Estimates only: a machine-learned model predicted what each named method would give, and no value below is a calculation or measurement. Some random noise has been added.

Here the binding energy (energy released when two neutral defects form a neutral pair) for a pair of adjacent defects in HfO2 (P21/c) comprising Mn occupying one Hf site and one Li atom in place of a host Hf atom is given by ML-HSE06 as about 0.75 eV.
For a single B interstitial as a nearest neighbour of a single Li interstitial in AlAs, we find the ML-HSE06 pair binding energy (neutral charge states, negative if unbound) to be about 0.8 eV.
The value we adopt for the ML-HSE06 binding energy (separated minus paired, all defects neutral) of a pair of adjacent defects in zinc-blende ZnS comprising a single Si atom replacing S and the Ti interstitial is about 5.3 eV.
The pairwise binding energy for the nearest-neighbour configuration of Mo on the Zn sublattice and a single C atom replacing O in ZnO (remark: all defects neutral), according to ML-HSE06, is 4.51 eV.
Within ML-HSE06, the pair dissociation energy (energy needed to split the neutral pair into isolated neutral defects) for Cl substituting for O and one Mn atom in place of a host Sc atom side by side in bixbyite Sc2O3 comes to about 1.2 eV.
As for a single S atom replacing O immediately neighbouring substitutional As on the O site in rutile GeO2, the neutral-state binding energy with ML-HSE06 comes out at 0.40 eV.
The ML-HSE06 number for the pair dissociation energy (energy needed to split the neutral pair into isolated neutral defects) of BN (F-43m) containing vanadium at a site normally held by B and one vanadium atom in place of a host B atom as nearest neighbours is about 0.9 eV.
With the ML-HSE06 functional, the association energy (energy released on pairing, with all species neutral) for the Sc_i defect and S on the As sublattice on neighbouring sites in AlAs works out to -0.04 eV.
For the Pd interstitial and an extra Co atom between lattice sites side by side in ZnTe, the defect binding energy (pair and separate parts all uncharged, positive means bound) at the ML-HSE06 level of theory is 0.9 eV.
With the ML-HSE06 functional, the binding energy (separated minus paired, all defects neutral) for the Cr-on-Ga substitution and interstitial Al side by side in wurtzite GaN works out to about 0.33 eV.
Property: neutral binding energy (referenced to the two isolated neutral defects, positive if pairing is favoured); system: bulk 2H-MoS2 with the As_S substitutional defect sitting right next to a single Ag interstitial; ML-HSE06 value: 1.4 eV.
The ML-HSE06 neutral-state binding energy for interstitial Na next to the H-on-O substitution in TiO2 (P42/mnm) is about 1.7 eV.
Based on ML-HSE06, the binding energy (neutral pair relative to its separate neutral parts, positive if bound) for anatase TiO2 containing the Co-on-Ti substitution and the F_i defect as nearest neighbours is estimated at about 0.4 eV.
If you need the pairwise binding energy for interstitial S as a nearest neighbour of the Pt-on-Hf substitution in HfSiO4 (I41/amd) (remark: all defects neutral), ML-HSE06 gives about 3.47 eV.
Density functional theory with ML-HSE06 puts the neutral-pair binding energy for a complex of a single Sb atom replacing O and Co at an interstitial site at nearest-neighbour separation in θ-Al2O3 at about 4.7 eV.
In this work, the binding energy (energy released when two neutral defects form a neutral pair) for Ga on the N sublattice directly beside one Ag atom in place of a host N atom in orthorhombic Si2N2O at the ML-HSE06 level is 1.5 eV.
